# Output of a DFT surrogate for known or invented materials (not first-principles results)

formula	symmetry	case	functional	remark	result
ZrTi$_2$N$_4$	Cmcm	-	an ML model of a calculation of effective masses (r2SCAN on HSE06's structure, without spin-orbit coupling)	-	average hole effective mass 0.63 mₑ
Rb$_2$S(111)/Se(10$\bar{1}$0), lattice match 2	-	-	ML-r2SCAN+rVV10	this method failed a lab check	work of separation (WoS) 0.28 J m-2
fcc Pd	-	dilute Au dopant	ML-r²SCAN	-	E$_{sol}$ relative to the pure solute element -0.13 eV
Y$_2$Ge$_3$N$_6$(311)	Fdd2	from the bulk band edges	ML-HSE	-	ionization potential 5.84 eV
Pb$_2$La$_2$NaKO$_8$	P4mm	-	ML-SCAN	-	predicted energy band gap 1.31 eV
PdBa$_2$Ge(001)	P2$_1$/m	-	ML-r²SCAN	-	work function Φ 1.70 eV
Zr3Pd2Al	P4/mmm	-	ML-r²SCAN	-	intraband plasma frequency 4.15 eV
I4/mmm Ba4As2O(001) on I-42d CuInS2(110)	-	-	ML-r2SCAN+rVV10 with HSE06 band edges	-	valence band discontinuity ΔE$_v$ (positive if higher in the film) 0.54 eV
Zr$_4$Tm$_{21}$P$_3$S$_{29}$	I$\bar{4}$m2	-	ML-r²SCAN	-	bulk resistivity at room temperature 52 μΩ·cm
Ca$_2$MoFe	I4$_1$md	-	ML-r²SCAN	-	shear modulus 20.5 GPa
amorphous Fe55B16Ge29	-	-	ML-r²SCAN	a learned potential made the glass; the modulus is about 15% above a fully relaxed glass's	Young's modulus (Y) 122 GPa
SiO$_2$/HfO$_2$ (amorphous, dipole layer: Ac oxide, cation dose: 3.6×10¹⁴/cm²)	-	-	ML-r²SCAN	a learned potential made the glass; this method failed a lab check; the HfO2 is largely crystalline	ΔV$_T$ -0.599 V
Ga$_4$Zn$_2$HfY$_2$S$_{13}$	P1	-	ML-r²SCAN	-	hole eff. mass 1.79 mₑ
interface of ZnCdSe (43.75% Zn) with Zn$_{0.25}$Cd$_{0.1875}$Mg$_{0.5625}$Se grown on InP(001)	-	-	ML-HSE06+SOC	this method failed a lab check	conduction band discontinuity ΔE$_c$ (positive if higher in the second layer) 0.57 eV
glassy W–As–Sb–S (43 at.% W, 23 at.% As, 11 at.% Sb and 23 at.% S)	-	-	ML-r2SCAN+rVV10	a learned potential made the glass	Young's modulus (Y) 85 GPa
Bi$_2$Tc$_2$In$_4$Mg$_5$	Pm	-	ML-r²SCAN	-	predicted energy band gap 0.00 eV